Properties predicted by machine learning for materials that may not exist

Formula, Space group, Method, Shear modulus [GPa]
GaCo2V2Sb, I-42d, ML-r²SCAN+rVV10, 83